Estimated by a model fitted to DFT

## 4H-carborundum, Co_Si–Mg_Si center
surrogate HSE results
binding energy Eb (Co_Si^× + Mg_Si′′ ⇌ (Co_Si–Mg_Si)′′, energy cost of separating the pair): 0.32 eV